Surrogate-model predictions

According to surrogate HSE06, the I_N–Li_Ga pair in GaN has an Eb for I_N^{2+} + Li_Ga^{2-} ⇌ (I_N-Li_Ga)^{0} (isolated defects minus complex) of 3.17 eV. At the ML-predicted HSE06 level, Mg on Sr's site next to Sn on Sr's site in tetragonal SrTiO3 (space group I4/mcm) shows an Eb for Mg_Sr^{0} + Sn_Sr^{0} ⇌ (Mg_Sr-Sn_Sr)^{0} (isolated defects minus complex) of 0.02 eV. According to estimated HSE06, Mg on Hf's site next to interstitial F in HfO2 (space group Pca21) has an Eb for Mg_Hf^{-} + F_i^{0} ⇌ (Mg_Hf-F_i)^{-} (isolated defects minus complex) of 1.43 eV. At the ML-predicted HSE06 level, the O_Hf–K_i pair in monoclinic ordered Hf0.5Zr0.5O2 (space group Pc) (ordered alloy) shows an Eb for O_Hf^{3-} + K_i^{+} ⇌ (O_Hf-K_i)^{2-} (isolated defects minus complex) of 1.96 eV. According to surrogate HSE06, the Sr_Si–Cu_i pair in tetragonal ZrSiO4 (space group I4_1/amd) has an Eb for neutral pair from neutral constituents (isolated defects minus complex) of 6.16 eV. At the surrogate HSE06 level, the Fe_Si–O_Si pair in quartz (SiO2) (space group P3_221) shows an Eb for Fermi level at the conduction band minimum (isolated defects minus complex) of -0.55 eV. At the ML-estimated HSE06 level, the F_O–P_O pair in monoclinic Ga2O3 shows an Eb for neutral pair from neutral constituents (isolated defects minus complex) of 2.3 eV. According to ML-HSE06, a pair made of C incorporated on the Sn sublattice and an interstitial vanadium atom in rutile SnO2 (space group P4_2/mnm) has an Eb for C_Sn^{0} + vanadium_i^{+} ⇌ (C_Sn-vanadium_i)^{+} (isolated defects minus complex) of 2.29 eV. At the ML-estimated HSE06 level, interstitial F next to interstitial Mn in diamond cubic Si (space group Fd-3m) shows an Eb for neutral pair from neutral constituents (isolated defects minus complex) of 1.8 eV. According to estimated HSE06, Al on In's site next to Cd on In's site in bixbyite In2O3 (space group Ia-3) has an Eb for neutral pair from neutral constituents (isolated defects minus complex) of 0.32 eV. According to estimated HSE06, the As_Al–Na_i pair in sapphire (Al2O3) has an Eb for Fermi level in the middle of the gap (isolated defects minus complex) of 0.29 eV. At the ML-predicted HSE06 level, the F_Ge–Mn_i pair in Ge shows an Eb for F_Ge^{+} + Mn_i^{+} ⇌ (F_Ge-Mn_i)^{2+} (isolated defects minus complex) of 1.38 eV. According to ML-HSE06, the Sc_Ti–Si_O pair in rutile TiO2 (space group P4_2/mnm) has an Eb for Sc_Ti^{-} + Si_O^{2+} ⇌ (Sc_Ti-Si_O)^{+} (isolated defects minus complex) of 0.32 eV. At the ML-estimated HSE06 level, the Ti_Zn–H_i pair in ZnO shows an Eb for Fermi level at the valence band maximum (isolated defects minus complex) of -0.92 eV. According to estimated HSE06, the Sc_Ga–Si_Zn pair in monoclinic InGaZnO4 (space group P2/m) (ordered alloy) has an Eb for neutral pair from neutral constituents (isolated defects minus complex) of 0.1 eV. At the surrogate HSE06 level, the Ag_Ga–As_Ga pair in GaAs shows an Eb for neutral pair from neutral constituents (isolated defects minus complex) of 1.72 eV.